Estimated by a model fitted to DFT

At the surrogate HSE06 hybrid DFT level, Nb on Hf's site next to interstitial Mn in monoclinic HfO2 in P21/c (remark: shallow levels aren't counted) shows a double acceptor level (1-/2-) above Ev of 4.83 eV. At the ML-predicted HSE06 hybrid DFT level, a chlorine interstitial adjacent to arsenic replacing aluminum in theta-aluminium oxide in C2/m (remark: shallow levels aren't counted) shows a donor level (1+/0) above Ev of 3.6 eV.